# Values estimated by a neural network for possibly hypothetical materials

| crystal | space group | system | method | migration barrier [eV] |
|---|---|---|---|---|
| monoclinic Ca$_3$MoO$_6$ | P2$_1$/c, no. 14 | Ca vacancy migration, ion charge: 2, path: the easiest | ML-HSE06 on a learned potential's paths | 0.91 |